# Properties predicted by machine learning for real and hypothetical materials (not calculations)

BaPtGaSn2 in I4mm | ML-LDA | predicted VBM–CBM gap: 0.00 eV
In₀.₇₅Al₀.₂₅As₀.₆₂₅P₀.₃₇₅/GaSb₀.₅P₀.₅ heterojunction grown on GaP₀.₉₃₇₅Sb₀.₀₆₂₅(110) | ML-HSE06 with spin–orbit coupling (remark: this method failed a lab check) | conduction band step from In₀.₇₅Al₀.₂₅As₀.₆₂₅P₀.₃₇₅ to GaP₀.₅Sb₀.₅: 0.27 eV
amorphous SiO₂/HfO₂ interface modified by an oxide layer of 50 at.% Ga and 50 at.% Mo on a cation basis | ML-r2SCAN (remark: a learned potential made the glass; this method failed a lab check; the HfO2 is largely crystalline) | threshold voltage shift ΔVth: -0.018 V
KLa₂CuTe₄ in Cmcm, neutral vacant tellurium site (Va_Te), Te-rich | ML-r2SCAN+rVV10 | formation enthalpy: 3.53 eV
CaGaAl in C2/m | ML-r2SCAN | compression modulus: 55 GPa
U₂RhIn₈ in P4/mmm, (100) slab | ML-r2SCAN | surface energy γ: 1.03 J/m²
Si(110)/YSb interface | ML-r2SCAN | specific interface energy γi: 1.04 J/m²
In4C3 in I-43d, interstitial H | ML-r2SCAN with HSE06 band edges (remark: further charges may be stable) | trap level Et − Ev (+/0): 0.61 eV
Si(001)/Nb₄N₅ interface, with Ir segregated at the interface | ML-r2SCAN with HSE06 band edges (remark: this method failed a lab check) | ΦBn: 0.61 eV
ZnPt in P4/nmm, (001) surface | ML-r2SCAN | workfunction: 4.14 eV
amorphous SiO₂/HfO₂ interface modified by an oxide layer of 75 at.% Ag and 25 at.% Nb on a cation basis | ML-r2SCAN (remark: a learned potential made the glass; this method failed a lab check; the HfO2 is largely crystalline) | threshold voltage shift ΔVth: -0.860 V
P63/mmc PtSb(10-10) on Pnma BaCl2(100) | ML-r2SCAN+rVV10 with HSE06 band edges (remark: this method failed a lab check) | ΦBn: 2.88 eV
AlSb₀.₃₁₂₅As₀.₆₈₇₅/Zn₀.₅Mg₀.₅Se₀.₈₁₂₅Te₀.₁₈₇₅ heterojunction grown on InP(001) | ML-HSE06 with spin–orbit coupling (remark: this method failed a lab check) | valence band step from Zn₀.₅Mg₀.₅Se₀.₈₁₂₅Te₀.₁₈₇₅ to AlAs₀.₆₈₇₅Sb₀.₃₁₂₅: 1.02 eV
Cmcm ZrSi₂(010)/P4̄m2 InGaAs₂(112) [zincblende (110)] junction | ML-r2SCAN+rVV10 (remark: this method failed a lab check) | ideal work of separation: 1.89 J/m²
Ti2Ga9Au in P-6m2 | ML-r2SCAN | formation enthalpy: -0.19 eV atom⁻¹
CaSnO₃/SrHfO₃ heterojunction grown on Ba₀.₅Pb₀.₅ZrO₃(001) | an ML model of a dielectric-dependent hybrid with spin–orbit coupling (remark: this method failed a lab check) | valence band step from SrHfO₃ to CaSnO₃: -0.11 eV
monolayer Bi2Te3 on Cr(110) | ML-r2SCAN+rVV10 with HSE06 band edges (remark: this method failed a lab check) | ΦBn: -0.68 eV
Li₃Co₃Ti₆O₁₆ in P2₁ | ML-HSE06 | predicted VBM–CBM gap: 2.15 eV
CaZnSnS₄ in Fdd2, vacant sulfur site (Va_S) | ML-r2SCAN+rVV10 with HSE06 band edges (remark: further charges may be stable) | trap level Et − Ev (+/0): 1.00 eV
R3̄m B₆P(011̄2)/P3₁21 AlPO₄(101̄0) junction | ML-r2SCAN+rVV10 (remark: this method failed a lab check) | ideal work of separation: 1.46 J/m²
CuTi₄InSe₈ in F4̄3m | ML-r2SCAN (remark: without LO-TO splitting) | top zone-centre optical mode: 292 cm^-1
Fe₄Zn₃Pd in Pmma | ML-HSE06 | predicted VBM–CBM gap: 0.00 eV
LaMg11Al in C2/m, (010) surface | ML-PBEsol | surface energy γ: 0.85 J/m²
C₉H₉Br₂AgB₂ in P2₁/c | ML-r2SCAN+rVV10 | hole effective mass mp*: 4.4 m_0
La₃AgSiS₇ in P2₁2₁2₁ | ML-r2SCAN (remark: without LO-TO splitting) | top zone-centre optical mode: 531 cm^-1
amorphous Tm0.8Tb0.2O1.5 on 4H-SiC | ML-r2SCAN with hybrid band edges (remark: a learned potential made the glass; this method failed a lab check; 4f levels left out) | conduction band step from 4H-SiC to Tm₀.₈Tb₀.₂O₁.₅: -0.08 eV
Pb(SH)Br in C2/m, (100) slab, from the bulk band edges | ML-r2SCAN+rVV10 | E_vac − E_VBM: 6.16 eV
Be₂AlAsSe₂ in Cmc2₁, temperature: 300 | ML-r2SCAN | mean κ_lat at 300 K with no phonon–isotope scattering (r2SCAN phonon BTE): 53 W/(m K)
GaAs(110)/RuZn₃ interface | ML-r2SCAN | specific interface energy γi: 0.96 J/m²
Ba₄CaMgIn₄O₁₂ in P1̄ | ML-r2SCAN | effective mass of electrons: 0.37 m_0
Fm-3m Co(100) on Fmmm Cs2P3(001) | ML-r2SCAN+rVV10 with HSE06 band edges (remark: this method failed a lab check) | ΦBn: 1.39 eV
YN in Fm3̄m, yttrium vacancy hopping, ion charge: 3, path: the easiest | ML-r2SCAN on a learned potential's paths | activation barrier for hopping: 3.08 eV